Values estimated by a neural network for known or invented materials (not calculations):

* monoclinic Ra2AcRuO6 [C2/m]: ML-DFT-r2SCAN clamped-ion dielectric permittivity ε(∞) 5.47
* ZrTe2O8 [P2]: ML-DFT-HSE06 clamped-ion dielectric permittivity ε(∞) 3.72
* rhombohedral CaGe3Se2O11 [R-3]: ML-DFT-r2SCAN clamped-ion dielectric permittivity ε(∞) 3.47
* orthorhombic Rb2Zn2HfS5 [Cmcm]: ML-r2SCAN and r2SCAN+rVV10 clamped-ion dielectric permittivity ε(∞) 4.99
* rhombohedral Cs4BaNi3Cl12 [R-3m]: ML-r2SCAN+U and HSE06 clamped-ion dielectric permittivity ε(∞) 2.93
* triclinic Bi4W2TeO15 [P1]: ML-DFT-HSE06 clamped-ion dielectric permittivity ε(∞) 5.21
* tetragonal CaMg3SiN4 [I4_1/a]: ML-DFT-r2SCAN clamped-ion dielectric permittivity ε(∞) 4.63
* triclinic Ti2InTc2S7 [P1]: ML-DFT-r2SCAN high-frequency dielectric constant ε∞ (r2SCAN) 13.0
* monoclinic Ca4SiI4 [C2/m]: ML-r2SCAN and r2SCAN+rVV10 clamped-ion dielectric permittivity ε(∞) 5.71
* tetragonal SrAs4 [P4_12_12]: ML-DFT-r2SCAN high-frequency dielectric constant ε∞ (r2SCAN) 9.5
* orthorhombic Na3Cd2Cl7 [Cmc2_1]: ML-DFT-r2SCAN high-frequency dielectric constant ε∞ (r2SCAN) 2.92
* SrMgCdP2 [C2/m]: ML-DFT-r2SCAN clamped-ion dielectric permittivity ε(∞) 7.99
* orthorhombic CaGa4O7 [Pmn2_1]: ML-DFT-r2SCAN clamped-ion dielectric permittivity ε(∞) 3.08
* monoclinic Be3SeO2 [Cc]: ML-DFT-r2SCAN clamped-ion dielectric permittivity ε(∞) 4.12
* Ba2La2TiCd2Ag2S10 [P3m1]: ML-DFT-HSE06 clamped-ion dielectric permittivity ε(∞) 6.08
* triclinic BaYP2O7 [P-1]: ML-r2SCAN+U and HSE06 clamped-ion dielectric permittivity ε(∞) 2.87